Approximate values: calculated results with some random noise added.

Within approximate HSE06 + SOC, the valence band offset E_v(AlAs) − E_v(ZnS0.6875Te0.3125) for an AlAs/ZnS0.6875Te0.3125 heterostructure on GaAs(110) comes to about -0.06 eV.
For an InP0.625Sb0.375/InP0.5Sb0.5 heterostructure on GaSb(001), approximate HSE06 + SOC gives the valence band offset E_v(InP0.625Sb0.375) − E_v(InP0.5Sb0.5) as about -0.10 eV.
The valence band offset E_v(Ge) − E_v(Si0.78125Ge0.21875) that approximate HSE06 + SOC assigns to a Ge/Si0.78125Ge0.21875 heterostructure on Si0.75Ge0.25(001) is 0.86 eV.
The short answer is that the approximate HSE06 + SOC valence band offset E_v(In0.125Al0.875As0.9375P0.0625) − E_v(In0.1875Al0.8125As0.0625P0.9375) for an In0.125Al0.875As0.9375P0.0625/In0.1875Al0.8125As0.0625P0.9375 heterostructure on GaAs(001) is about 0.26 eV.
With the approximate HSE06 + SOC functional, the valence band offset E_v(In0.75Al0.25As0.625P0.375) − E_v(InP) for an In0.75Al0.25As0.625P0.375/InP heterostructure on InP(110) works out to 0.23 eV.
Property: valence band offset E_v(CdTe) − E_v(Zn0.125Cd0.875Te); system: CdTe/Zn0.125Cd0.875Te on CdTe(110); approximate HSE06 + SOC value: 0.04 eV.
Method: approximate HSE06 + SOC; property: valence band offset E_v(GaSb) − E_v(In0.1875Al0.8125As0.4375Sb0.5625); structure: GaSb/In0.1875Al0.8125As0.4375Sb0.5625 on GaSb(001); value: about 0.6 eV.
